Estimates, from a fitted model

Table. ML-estimated formation enthalpy [eV per atom].
monoclinic BiTa3O9 [P21/m] -2.7
cubic FeSc [Pm-3m] -0.16
monoclinic PbSi2O6 [C2/m] -2.4
Ga2CoBr6Cl2 -1.0
S4Pb3 -0.38
P2PbSO8 -2.0
La2WO5 -3.2
orthorhombic Cs2TaAgSe4 [Fddd] -1.1